Surrogate-model predictions

Compound  Symmetry  Case  Functional  Remark  Result
polar orthorhombic hafnium(IV) oxide  Pca21  Cu substitutional on Hf next to a La substitutional on Hf  ML-predicted HSE06  shallow levels aren't counted  (-4/-3) level relative to the valence band maximum 3.13 eV
monoclinic ZrO2  P21/c  Ga on O's site next to a vacancy of Zr  estimated HSE06  shallow levels aren't counted  (+1/+3) level relative to the valence band maximum 2.11 eV
corundum aluminum(III) oxide  -  Sb diffusing interstitially, 3+ charge state  ML-r2SCAN  -  migration barrier 3.08 eV
SiC  F-43m  In migration by the vacancy mechanism, 3C, on Si's site, paired with a vacancy of Si, charge -2  surrogate r2SCAN  -  migration barrier 4.03 eV
low quartz (silicon(IV) oxide)  -  Sc substitutional on Si next to a F interstitial defect  surrogate HSE06  -  association energy for Sc_Si^{0} + F_i^{+1} -> (Sc_Si-F_i)^{+1} (isolated defects minus complex) 1.17 eV
diamond cubic Si  Fd-3m  interstitial F next to interstitial H  ML-predicted HSE06  -  association energy for F_i^{+1} + H_i^{-1} -> (F_i-H_i)^{0} (isolated defects minus complex) 1.57 eV
wurtzite GaN  P63mc  Ca on Ga's site next to interstitial Co  surrogate HSE06  -  association energy for Ca_Ga^{-1} + Co_i^{+2} -> (Ca_Ga-Co_i)^{+1} (isolated defects minus complex) 1.39 eV